Rough figures, taken from calculations and perturbed at random

crystal & symmetry & system & functional & remark & result \\
\hline
HfZrO4 & Pc & Sr on Hf's site next to a vacancy of O, an ordered alloy & approximate HSE06 & - & binding energy E_b for (Sr_Hf–V_O)²⁻ formed from Sr_Hf²⁻ + V_O⁰ (positive = bound) 0.69 eV \\
monoclinic ZrO₂ & P2₁/c & (Ti_Zr + Oᵢ) complex & approximate HSE06 & - & binding energy E_b for Fermi level in the middle of the gap (positive = bound) 0.75 eV \\
corundum (Al₂O₃) & - & (C_O + V_O) complex & approximate HSE06 & the host may rearrange around C_O–v_O(+8); C_O–v_O(+8) may not be converged; C_O(+6) may not be converged & binding energy E_b for Fermi level at the valence band maximum (positive = bound) -3.22 eV \\
baddeleyite-type HfO₂ & - & (Mg_Hf + S_O) complex & approximate HSE06 & - & binding energy E_b for neutral defects (positive = bound) 3.77 eV \\
diamond cubic Si & Fd-3m & Ge on Si's site next to interstitial O & approximate HSE06 & - & binding energy E_b for neutral defects (positive = bound) -0.21 eV \\
alpha-SnO & - & (F_O + In_Sn) complex & approximate HSE06 & - & binding energy E_b for neutral defects (positive = bound) 1.25 eV \\
ZnGaInO₄ & P2/m & (Hf_In + Sn_Ga) complex, ordered alloy phase & approximate HSE06 & Hf_In–Sn_Ga(+2) can rearrange into a lower defect & binding energy E_b for (Hf_In–Sn_Ga)²⁺ formed from Hf_In⁺ + Sn_Ga⁺ (positive = bound) -0.01 eV \\
beta-Ga2O3 & C2/m & Ge on Ga's site next to Hf on Ga's site & approximate HSE06 & - & binding energy E_b for neutral defects (positive = bound) -0.73 eV \\
rutile GeO2 & P42/mnm & Ga on Ge's site next to Ga on Ge's site & approximate HSE06 & - & binding energy E_b for neutral defects (positive = bound) 0.34 eV \\
BN & F-43m & (V_B + V_N) complex & approximate HSE06 & v_N can rearrange into a lower defect & binding energy E_b for (V_B–V_N)⁻ formed from V_B²⁻ + V_N⁺ (positive = bound) 3.14 eV \\
4H-SiC & - & (B_C + P_Si) complex & approximate HSE06 & - & binding energy E_b for neutral defects (positive = bound) 3.66 eV \\
cubic GaAs & - & (Ga_As + Te_As) complex & approximate HSE06 & - & binding energy E_b for neutral defects (positive = bound) 1.19 eV \\
zinc-blende Si₀.₅Ge₀.₅ & - & (B_Ge + Hᵢ) complex, ordered alloy phase & approximate HSE06 & - & binding energy E_b for (B_Ge–Hᵢ)²⁻ formed from B_Ge⁻ + Hᵢ⁻ (positive = bound) 0.03 eV \\
wurtzite GaN & P6₃mc & (C_Ga + P_N) complex & approximate HSE06 & C_Ga–P_N(+1) can rearrange into a lower defect; C_Ga–P_N can rearrange into a lower defect & binding energy E_b for (C_Ga–P_N)⁺ formed from C_Ga⁺ + P_N⁰ (positive = bound) 1.92 eV \\
MgO & Fm-3m & (B_Mg + F_O) complex & approximate HSE06 & B_Mg–F_O can rearrange into a lower defect & binding energy E_b for Fermi level at the valence band maximum (positive = bound) 0.38 eV \\
wurtzite AlN & P6₃mc & (Ge_Al + S_N) complex & approximate HSE06 & - & binding energy E_b for (Ge_Al–S_N)²⁺ formed from Ge_Al⁺ + S_N⁺ (positive = bound) -0.64 eV \\